Rb2F3 (I-4m2) by ML-r²SCAN -> F_vib(298 K) -42 meV per atom